Estimates, from a fitted model

ML-estimated forbidden gap [eV]:
In0.1Al1.9O3 [R-3c], 7.65
LiNb3(HgS3)4, 1.87
ordered Rb3Ag2I1.5Br3.5, 3.12
Bi0.4Sb1.6Te2S, 0.34
K0.92Rb0.08HCrO4, 2.61
BiNaOSe [P4/nmm], 1.08
La3MoO7, 1.77
MgSb2S6 [Pbcn], 1.67
Ho2NiAl4O10, 4.11
Na6Ge2Se6.3O0.7, 2.48
Rb3Zr3S10, 2.07
Ir2O7Sb2, 1.64
Tm2Mo3Se12, 1.08
Ca4B11O20F, 7.67
In0.51Ga0.49As, 0.76
Li2CdBr4, 4.61
CsDy2Ag3S5, 2.35
Bi2SeBr2O11, 3.79
K2Hg3Ge0.02Sn1.98S8, 2.46
Li0.12Na0.88PSe2, 2.01
P0.8Ga0.7Al0.3As0.2, 2.23
Mn0.99Cu0.01O, 3.73
Zn0.802Cd0.2Te0.97Sb0.028, 1.96
TbLaO3, 5.25
HoMn2O4, 1.47
Ba6Ti3P8S32, 2.32
LiZn2MnN4, 1.69
In3PTe3, 0.94
Er0.7Tb0.3AgSe2 [P212121], 1.72
Rb2.95K0.05Er3P4S16, 2.99
Nb2.55Ta0.45Cl8, 0.94
C0.98N0.02, 3.52